Approximate values: calculated results with some random noise added.

The value we adopt for the approximate r2SCAN E(+/0) - E<sub>VBM</sub> of As on C's site next to O on C's site in C (Fd-3m) (remark: As_C–O_C(0) has rearranged away from the named sites) is 0.90 eV.
Checked the approximate PBE0 E(3+/+) - E<sub>VBM</sub> for Al on Zn's site next to a vacancy of O in wurtzite ZnO (P63mc) and got about 1.8 eV.
For C on Si's site next to a vacancy of O in α-quartz SiO2 (P3221), the E(-/2-) - E<sub>VBM</sub> at the approximate PBE0 level of theory is 8.2 eV.
When the Sn<sub>C</sub>–Be<sub>C</sub> pair in C (No. 227) is treated with approximate r2SCAN, the E(0/-) - E<sub>VBM</sub> is about 4.5 eV.
For the Ge<sub>Si</sub>–Ge<sub>Si</sub> pair in β-Si<sub>3</sub>N<sub>4</sub> (No. 176) (remark: Ge_Si–Ge_Si(-4) has rearranged away from the named sites; Ge_Si–Ge_Si(-4) may not be converged; some electrons of Ge_Si–Ge_Si(-4) may be the host's own), the approximate r2SCAN E(2-/4-) - E<sub>VBM</sub> is 5.3 eV.
Note that the approximate HSE06 E(2-/3-) - E<sub>VBM</sub> for the W<sub>Hf</sub>–Mg<sub>Hf</sub> pair in HfZrO<sub>4</sub> (No. 7, alloy in an ordered configuration) is 4.94 eV.
Next is B on Si's site in Si2N2O (Cmc21), where approximate HSE06 puts the E(+/0) - E<sub>VBM</sub> at about -0.07 eV.
At the approximate HSE06 level, the E(+/0) - E<sub>VBM</sub> for In on Hf's site next to interstitial H in monoclinic HfO2 (P21/c) is about 0.60 eV.
With exchange and correlation described by approximate PBE0, the E(3+/+) - E<sub>VBM</sub> for Si on N's site next to interstitial O in beta-Si3N4 (P63/m) (remark: Si_N–O_i(+3) can rearrange into a lower defect; the host may rearrange around Si_N–O_i(+3); Si_N–O_i(+1) can rearrange into a lower defect; the host may rearrange around Si_N–O_i(+1); Si_N–O_i can rearrange into a lower defect) is about 1.61 eV.
For the Zr<sub>Al</sub>–Ga<sub>Al</sub> pair in wurtzite AlN, the E(0/-) - E<sub>VBM</sub> expected from approximate r2SCAN is 4.61 eV.
Within approximate PBE0, the E(+/0) - E<sub>VBM</sub> for the Zn<sub>Al</sub>–Hf<sub>Al</sub> pair in wurtzite AlN comes to 0.74 eV.
For the E(0/-) - E<sub>VBM</sub> for B on Si's site next to interstitial H in 4H-SiC (P63mc), the approximate HSE06 value is about 3.24 eV.
Here the E(3+/2+) - E<sub>VBM</sub> for the La<sub>Hf</sub>–C<sub>O</sub> pair in monoclinic HfO<sub>2</sub> (No. 14) is given by approximate HSE06 as 2.8 eV.
The E(0/-) - E<sub>VBM</sub> that approximate PBE0 assigns to the N<sub>O</sub>–Mg<sub>Hf</sub> pair in HfO<sub>2</sub> (No. 29) (remark: the host may rearrange around Mg_Hf–N_O(0); Mg_Hf–N_O(-1) has rearranged away from the named sites; the host may rearrange around Mg_Hf–N_O(-1)) is 2.63 eV.
Method: approximate HSE06; property: E(-/2-) - E<sub>VBM</sub>; structure: the Al<sub>Sn</sub>–Al<sub>Sn</sub> pair in rutile SnO<sub>2</sub>; value: 1.84 eV.
Evaluating the E(5+/3+) - E<sub>VBM</sub> for C on O's site next to Y on Zr's site in HfZrO4 (Pc, an ordered alloy) (remark: C_O–Y_Zr(+5) has rearranged away from the named sites; C_O–Y_Zr(+5) may not be converged; the host may rearrange around C_O–Y_Zr(+3)) with approximate HSE06 gives 2.55 eV.
Using approximate PBE0, we find that the E(0/-) - E<sub>VBM</sub> for the Y<sub>Hf</sub>–Sr<sub>Hf</sub> pair in ferroelectric orthorhombic HfO<sub>2</sub> is 1.3 eV.
Next is Be on Ga's site next to Cl on O's site in β-Ga2O3 (C2/m), where approximate HSE06 puts the E(+/0) - E<sub>VBM</sub> at -0.05 eV.
